Values estimated by a neural network (not first-principles results):

We ran ML-r²SCAN+SOC on orthorhombic C3H7MgNO7 in P212121, #19 and found that its spin splitting of the conduction band is 0.0 meV.

When monoclinic C17H19NO2 in P21, #4 is calculated with ML-r²SCAN+SOC, the spin splitting of the conduction band is 0.0 meV.

When SrTiTeO6 in P212121 is calculated with ML-r²SCAN+SOC, the spin splitting of the conduction band is 0.0 meV.

We ran ML-r²SCAN+SOC on trigonal mercury beryllium sulfide HgBeS2 in P3m1, #156 and found that its spin splitting of the conduction band is 0.0 meV.

We ran ML-r²SCAN+SOC on rhombohedral thallium(I) nitrate (TlNO3) in R3m, #160 and found that its spin splitting of the conduction band is 14.1 meV.

When monoclinic lanthanum selenate (La2(SeO4)3) in C2/c, #15 is calculated with ML-r²SCAN+SOC, the spin splitting of the conduction band is 0.0 meV.

When triclinic H34 N24 O2 S2 in P-1, #2 is calculated with ML-r²SCAN+SOC, the spin splitting of the conduction band is 0.0 meV.

We ran ML-r²SCAN+SOC on orthorhombic cadmium beryllium oxide Cd2BeO3 in Pca21, #29 and found that its spin splitting of the conduction band is 0.0 meV.

We ran ML-r²SCAN+SOC on Na4Ca2Tc6Se14S in P-1 and found that its spin splitting of the conduction band is 0.0 meV.

When rhombohedral potassium tantalum niobium oxide K4TaNb3O12 in R3, #146 is calculated with ML-r²SCAN+SOC, the spin splitting of the conduction band is 2.4 meV.

When trigonal Ag3 C6 Cd1 N6 Rb1 in P312, #149 is calculated with ML-r²SCAN+SOC, the spin splitting of the conduction band is 0.0 meV.

When monoclinic Ge2 Mg1 O5 in C2/c, #15 is calculated with ML-r²SCAN+SOC, the spin splitting of the conduction band is 0.0 meV.

When monoclinic magnesium selenate (MgSeO4) in P21/c, #14 is calculated with ML-r²SCAN+SOC, the spin splitting of the conduction band is 0.0 meV.

When monoclinic silver palladium titanium fluoride AgPdTi2F11 in C2/m, #12 is calculated with ML-r²SCAN+SOC, the spin splitting of the conduction band is 0.0 meV.

When tetragonal Ba1 F4 Ge1 in P4/nmm, #129 is calculated with ML-r²SCAN+SOC, the spin splitting of the conduction band is 0.0 meV.

We ran ML-r²SCAN+SOC on monoclinic lanthanum gadolinium scandium oxide LaGd3Sc4O12 in Pm, #6 and found that its spin splitting of the conduction band is 1.6 meV.